According to ML-r²SCAN+rVV10, the cubic Yb(100)/monoclinic NbSb2(10-1) interface has a ΔΦ (Yb relative to NbSb2) of -2.2 eV.
At the ML-r²SCAN+rVV10 level, the orthorhombic TiGe2(010)/cubic LuPd(100) interface shows a ΔΦ (TiGe2 relative to LuPd) of 0.6 eV.
At the ML-r²SCAN+rVV10 level, the rhombohedral B13C2(0001)/hexagonal TiB2(0001) interface shows a ΔΦ (B13C2 relative to TiB2) of 0.0 eV.
At the ML-r²SCAN+rVV10 level, I4/mmm TiAl3(112) on P4/mmm CoPt(001), fit 4 shows a ΔΦ (TiAl3 relative to CoPt) of -0.8 eV.